Estimates for ideal, clean interfaces

{"formula": "Pd(001) on a fluorite-type BaF₂(110) substrate", "xc": "ML-r²SCAN+rVV10", "remark": "this method failed a lab check: a work of adhesion's change between two substrates", "work of separation W_sep [J/m2]": 0.5}
{"formula": "Fe(100) [Im3̄m] covered by CuAl(001) [C2/m]", "xc": "ML-r²SCAN+rVV10", "work of separation W_sep [J/m2]": 4.3}
{"formula": "ScAs(100) [Fm3̄m] covered by Pt₂Si₃(101̄0) [P6₃/mmc]", "xc": "ML-r²SCAN+rVV10", "work of separation W_sep [J/m2]": 1.3}
{"formula": "ZnGeAs₂(101) [I4̄2d] covered by BeTe(110) [F4̄3m]", "xc": "ML-r²SCAN+rVV10", "work of separation W_sep [J/m2]": 0.6}
{"formula": "Pm-3m PrCd(111) on P63/mmc Lu(0001)", "xc": "ML-r²SCAN+rVV10", "work of separation W_sep [J/m2]": 2}
{"formula": "Fe₂O₃(0001) [R3̄c] covered by Ti₃O(0001) [P3̄1c]", "xc": "ML-r²SCAN+rVV10", "remark": "this method failed a lab check: work of separation", "work of separation W_sep [J/m2]": 3.8}
{"formula": "Au(001) on an orthorhombic perovskite-type CaTiO₃(100) substrate", "xc": "ML-r²SCAN+rVV10", "remark": "this method failed a lab check: a work of adhesion's change between two substrates", "work of separation W_sep [J/m2]": 0.8}
{"formula": "I-4 ZnAl2Se4(001) on I4/mmm Sr2ZnN2(001)", "xc": "ML-r²SCAN+rVV10", "work of separation W_sep [J/m2]": 1.5}
{"formula": "IrGe₄(0001) [P3₁21] covered by Ru(101̄0) [P6₃/mmc]", "xc": "ML-r²SCAN+rVV10", "work of separation W_sep [J/m2]": 3.8}
{"formula": "Rh(110) [Fm3̄m] covered by Pt₂Si(100) [I4/mmm]", "xc": "ML-r²SCAN+rVV10", "work of separation W_sep [J/m2]": 3.6}
{"formula": "AgI(111)B [F4̄3m] covered by Be(0001) [P6₃/mmc]", "xc": "ML-r²SCAN+rVV10", "remark": "this method failed a lab check: work of separation", "work of separation W_sep [J/m2]": 0.5}
{"formula": "Fm-3m Co2MnSi(110) on Pnma YScO3(001)", "xc": "ML-r²SCAN+rVV10", "remark": "this method failed a lab check: work of separation", "work of separation W_sep [J/m2]": 1.7}
{"formula": "Ca₂SnO₄(010) [Pbam] covered by CuAu₃(111) [Pm3̄m]", "xc": "ML-r²SCAN+rVV10", "remark": "this method failed a lab check: work of separation", "work of separation W_sep [J/m2]": 1.2}
{"formula": "P6/mmm YCo5(0001) on P63/mmc WS2(0001)", "xc": "ML-r²SCAN+rVV10", "remark": "this method failed a lab check: work of separation", "work of separation W_sep [J/m2]": 1.5}
{"formula": "P63/mmc Mo2GaC(0001) on F-43m AlAs(111)A", "xc": "ML-r²SCAN+rVV10", "remark": "this method failed a lab check: work of separation", "work of separation W_sep [J/m2]": 2.8}
{"formula": "Ta₂C(0001) [P3̄m1] covered by YGa₂(101̄1) [P6/mmm]", "xc": "ML-r²SCAN+rVV10", "work of separation W_sep [J/m2]": 3.6}